Surrogate-model predictions

the MnPd(110) (P4/mmm)/NbAu2(10-10) (P6/mmm) interface was studied in ML-estimated r2SCAN+rVV10, where its separation work equals 3.7 J/m^2.

the TiO(201) (C2/m)/Ni(100) (Fm-3m) interface was studied in ML-estimated r2SCAN+rVV10, where its separation work equals 3.2 J/m^2.

the Mo3Ga(111) (Pm-3n)/NdB6(111) (Pm-3m) interface was studied in ML-estimated r2SCAN+rVV10, where its separation work equals 3 J/m^2.

the Be(0001) (P6_3/mmc)/Ti2N(111) (P4_2/mnm) interface was studied in ML-estimated r2SCAN+rVV10, where its separation work equals 3.6 J/m^2.

Within ML-estimated r2SCAN+rVV10, the Y5Si3(0001) (P6_3/mcm)/Ti(0001) (P6_3/mmc) interface is found to have a separation work of 3 J/m^2.

the PrN(100) (Fm-3m)/LaAsTe(001) (Pnma) interface was studied in ML-estimated r2SCAN+rVV10, where its separation work equals 0.8 J/m^2.

Pm-3m LaZn(111) on P6/mmm La10Si8O3(10-10) was studied in ML-estimated r2SCAN+rVV10, where its separation work equals 1.9 J/m^2.

Within ML-estimated r2SCAN+rVV10, Pnma NiSi(001) on C2/m TiO(20-1) is found to have a separation work of 2.6 J/m^2.